Machine-learning estimates, not calculations

compound	theory	remark	work of separation [J/m2]
hexagonal YB2(10-10)/tetragonal CuInS2(101) stack	ML-r²SCAN+rVV10	this method failed a lab check: work of separation	2.3